Estimated by a model fitted to DFT

zinc-blende SiC, F-F pair (Fᵢ–Fᵢ)
functional: surrogate HSE06
Eb for (Fᵢ–Fᵢ)× formed from Fᵢ′ + Fᵢ• (positive means attraction): 1.75 eV

cubic ZnS, N-Ge pair (N_S–Ge_Zn)
functional: surrogate HSE06
Eb for (Ge_Zn–N_S)′ formed from Ge_Zn× + N_S′ (positive means attraction): 0.6 eV

zinc-blende SiGe [F-43m], Be on Ge's site next to Co on Ge's site, an ordered alloy
functional: surrogate HSE06
remark: shallow levels aren't counted
(−2/−1) defect level above the top of the valence band: 0.62 eV

bixbyite In₂O₃, Nᵢ diffusion, singly positive
functional: ML-predicted r2SCAN
migration barrier: 1.65 eV

rhombohedral perovskite LaAlO₃, Cr-Y pair (Crᵢ–Y_Al)
functional: ML-HSE06
Eb for (Y_Al–Crᵢ)•••• formed from Y_Al× + Crᵢ•••• (positive means attraction): 0.28 eV

monoclinic HfO2 [P21/c], N on O's site next to N on O's site
functional: ML-predicted HSE06
remark: shallow levels aren't counted
(+3/+4) defect level below the bottom of the conduction band: 4.41 eV

θ-Al2O3 [C2/m], C on O's site next to Si on Al's site
functional: estimated HSE06
remark: shallow levels aren't counted
(0/+1) defect level above the top of the valence band: 2.8 eV

monoclinic ZrO₂ [P2₁/c], Zr-Li pair (Zrᵢ–Liᵢ)
functional: ML-HSE06
Eb for neutral pair from neutral constituents (positive means attraction): 0.74 eV